Machine-learning estimates, not calculations

compound & case & theory & result \\
\hline
CuAu-I ordered In$_{0.5}$Ga$_{0.5}$As & complex of Ga-site Sc and a Mn interstitial defect, an ordered alloy & estimated HSE06 & association energy for (Sc$_{Ga}$–Mn$_{i}$)[0] from Sc$_{Ga}$[0] + Mn$_{i}$[0] (isolated defects minus complex) 0.21 eV \\
GaP & complex of a Ga-on-P antisite defect and a Cr interstitial defect & ML-estimated HSE06 & association energy for (Ga$_{P}$–Cr$_{i}$)[-] from Ga$_{P}$[2-] + Cr$_{i}$[+] (isolated defects minus complex) 1.48 eV \\